Approximate values: calculated results with some random noise added.

The approximate r2SCAN meta-GGA number for the ΔE_seg (deepest site) of Au alloyed with Si (T = 750 K) is about -0.94 eV.
The short answer is that the approximate r2SCAN with HSE06 band edges n-type SBH for Fe₃Si in contact with BP(001) (remark: this method failed a lab check: a barrier's change between two contacts on one III–V crystal; this method failed a lab check: a barrier's change between two nitrides or other such compounds on Si or Ge) is about 1.3 eV.
The approximate HSE06 hybrid DFT data give the trap depth Ec − Et (3-/2-) for Ca on Hf's site next to a vacancy of O in monoclinic HfO2 (P21/c) (remark: at or just beyond a band edge in HSE06) as about 0.32 eV.
For reference, the approximate r2SCAN meta-GGA segregation energy per defect for a Σ = 19 (116) CSL boundary in Cu with its loosely packed atom missing is about 0.0 eV.
The short answer is that the approximate HSE06 hybrid DFT binding energy Eb (energy cost of separating the pair) for neutral defects for the Ca-Sr pair (CaLa–SrLa) in rhombohedral lanthanum aluminium oxide (R3̄c) is about -0.09 eV.
Applied to a largely disordered NiY/a-ZrO₂ stack, with 7 O/nm² at the interface (remark: a learned potential made the glass), approximate r2SCAN meta-GGA gives the unrelaxed Wad as about 3.6 J/m^2.
The approximate PBE0 number for the trap level Et − Ev (0/2+) of the W-O pair (W(Hf)–Oᵢ) in monoclinic hafnium zirconate (HfZrO₄) (Pc, alloy in an ordered configuration) is 2.70 eV.
At the approximate r2SCAN+rVV10 with HSE06 band edges level, the band offset VBM(bottom layer) − VBM(top layer) for WSTe on phosphorene (remark: this method failed a lab check: barrier for holes) is -1.2 eV.
Using approximate HSE06 hybrid DFT, we find that the segregation energy E_seg from the Al₀.₂₅Ga₀.₇₅N interior for Sb in place of N at the interface of Al0.25Ga0.75N on GaN(0001) (2.85×10¹⁴ per cm²) is about -0.42 eV.
With exchange and correlation described by approximate r2SCAN meta-GGA, the activation energy for diffusion for Au migration by the vacancy mechanism in Ta (Im-3m, bcc, on Ta's site, paired with a vacancy of Ta) is 4.7 eV.
Approximate r2SCAN meta-GGA predicts the free energy change per solute atom on segregation from the bulk to grain boundaries for Te in W at 650 K to be -2.21 eV.
Modelling migration of the Zn interstitial in zincblende boron monoarsenide (F4̄3m, +2 charge state) with approximate HSE06 hybrid DFT, one finds that the migration barrier for 3D diffusion is about 1.56 eV.
